Estimates, from a fitted model

Columns: ML-estimated forbidden gap [electronvolts]; ML-estimated relative permittivity; ML-estimated Debye temperature [kelvin]
K2BaGeSe4 (I-42m) is 2.8, 9, 183
C1 Cd1 Cs1 F1 O3 is 5.0, 12, 270
Ce1 S2 Tl1 is 1.9, 21, 202
Er2 Rb1 S7 Sb1 is 2.2, 13, 218
CsInSe3O8 is 4.5, 10, 230
Y0.44Al0.56N is 3.9, 18, 592
K2V0.92Ni0.08AgS4 is 1.7, 9, 200
tetragonal H2C2ICl3 (I41/a) is 4.2, 3.9, 160